Q: What does ML-r²SCAN+rVV10 give for BaCuGaS3 (space group Cmcm)?
A: The estimated direct band gap is 0.69 eV.